* melt-quenched amorphous SiAlBOxNy (Si:Al:B = 74:18:8, O:N = 68:32): ML-r2SCAN+rVV10 (remark: a learned potential made the glass) Young's modulus 123 GPa
* melt-quenched amorphous Ga0.16Te0.72Se0.12: ML-r2SCAN+rVV10 (remark: a learned potential made the glass) Young's modulus 21.2 GPa
* amorphous Nb95Ti5 oxide: ML-r2SCAN+rVV10 (remark: a learned potential made the glass) Young's modulus 66 GPa
* melt-quenched amorphous N–H (39 at.% N and 61 at.% H, 1.960 g/cc): ML-r2SCAN+rVV10 (remark: a learned potential made the glass) Young's modulus 85 GPa
* amorphous Al50Sn21Te18Ni11 oxide: ML-r2SCAN+rVV10 (remark: a learned potential made the glass) Young's modulus 118 GPa
* a-Au0.49Ni0.4B0.11: ML-r2SCAN (remark: a learned potential made the glass; the modulus is about 15% above a fully relaxed glass's) Young's modulus 76 GPa
* a-Nb0.63Ta0.32Fe0.05: ML-r2SCAN (remark: a learned potential made the glass; the modulus is about 15% above a fully relaxed glass's) Young's modulus 108 GPa
* melt-quenched amorphous SiTiOxNy (Si:Ti = 62:38, O:N = 93:7): ML-r2SCAN+rVV10 (remark: a learned potential made the glass) Young's modulus 78 GPa
* amorphous Ta22Si78: ML-r2SCAN+rVV10 (remark: a learned potential made the glass) Young's modulus 128 GPa
* melt-quenched amorphous W0.19Sb0.43S0.38: ML-r2SCAN+rVV10 (remark: a learned potential made the glass) Young's modulus 37.2 GPa
* amorphous S48Zn13Te39: ML-r2SCAN+rVV10 (remark: a learned potential made the glass) Young's modulus 21.7 GPa
* melt-quenched amorphous Ba0.28C0.08N0.27H0.37 (2.122 g/cc): ML-r2SCAN+rVV10 (remark: a learned potential made the glass) Young's modulus 48.0 GPa
* melt-quenched amorphous Te0.56La0.44O1.78: ML-r2SCAN+rVV10 (remark: a learned potential made the glass) Young's modulus 47.7 GPa
* amorphous As42Pb45Te13: ML-r2SCAN+rVV10 (remark: a learned potential made the glass) Young's modulus 27.3 GPa
* amorphous Zn52Bi48 oxide: ML-r2SCAN+rVV10 (remark: a learned potential made the glass) Young's modulus 54 GPa
* a-Al0.79Ba0.21O1.4: ML-r2SCAN+rVV10 (remark: a learned potential made the glass) Young's modulus 92 GPa
* amorphous Si36Mg34Al30 oxide: ML-r2SCAN+rVV10 (remark: a learned potential made the glass) Young's modulus 105 GPa
* amorphous Si49Y30Al21 oxynitride with 61% N: ML-r2SCAN+rVV10 (remark: a learned potential made the glass) Young's modulus 155 GPa
* a-Fe0.54Ni0.28B0.18: ML-r2SCAN (remark: a learned potential made the glass; the modulus is about 15% above a fully relaxed glass's) Young's modulus 156 GPa
* melt-quenched amorphous Zn0.25Te0.1S0.65: ML-r2SCAN+rVV10 (remark: a learned potential made the glass) Young's modulus 25.0 GPa
* melt-quenched amorphous Al0.63Si0.23Sc0.14O1.615: ML-r2SCAN+rVV10 (remark: a learned potential made the glass) Young's modulus 124 GPa
* melt-quenched amorphous Zr0.72W0.19In0.09O2.145: ML-r2SCAN+rVV10 (remark: a learned potential made the glass) Young's modulus 109 GPa
* amorphous Si47La30B16Al7 oxynitride with 41% N: ML-r2SCAN+rVV10 (remark: a learned potential made the glass) Young's modulus 96 GPa
* amorphous Mo80Ge20: ML-r2SCAN (remark: a learned potential made the glass; the modulus is about 15% above a fully relaxed glass's) Young's modulus 170 GPa